Predictions of a model fitted to DFT (not calculations)

We ran ML-r2SCAN+rVV10 with HSE06 band edges on Ce(111) on ZnF2(110) (rutile structure) and found that its electron Schottky barrier is 0.79 eV.

We ran an ML model of a learned potential on melt-quenched amorphous 83SiO2·17MgO and found that its density is 2.27 g/cm3.